Properties predicted by machine learning (not calculations)

* monolayer WSSe (S side down) supported on Co(10$\bar{1}$0): ML-r2SCAN+rVV10 unrelaxed work of separation 1.12 J/m²
* amorphous In$_{8}$S$_{23}$Te$_{69}$: ML-r2SCAN with HSE06's shift (remark: a learned potential made the glass; this method failed a lab check) estimated Tauc gap 0.58 eV
* cubic HoTl(111) on top of orthorhombic Te$_{2}$SO$_{7}$(110): ML-r2SCAN+rVV10 with HSE06 band edges (remark: this method failed a lab check; 4f levels left out) electron barrier 1.91 eV
* AgBaSF in P4/nmm, Te atom occupying a F lattice site: an ML model of the study of a defect (r2SCAN+rVV10, against HSE06's band edges, with one trapped carrier's self-interaction removed) (remark: further charges may be stable) defect's formation energy in mid-gap, under the growth that favours it 3.67 eV